Estimates for ideal, clean interfaces

* CrB4(001) on top of TbMg(111): surrogate r2SCAN+rVV10 work of separation W_sep 3.33 J/m2
* Pnma Ni3B(001) on Cmcm Nb2B3(010): surrogate r2SCAN+rVV10 work of separation W_sep 5.12 J/m2
* As2S3(010) on top of Ca3SnO(110): surrogate r2SCAN+rVV10 work of separation W_sep 1.34 J/m2
* Ti5Al2C3(0001) on top of LaB6(111): surrogate r2SCAN+rVV10 work of separation W_sep 3.83 J/m2